Surrogate-model predictions

P-1 HfZrO4(001) [baddeleyite (001)] on Fm-3m Cs2PtCl6(100) by surrogate r2SCAN+rVV10 → work of separation (WoS) 0.29 J/m2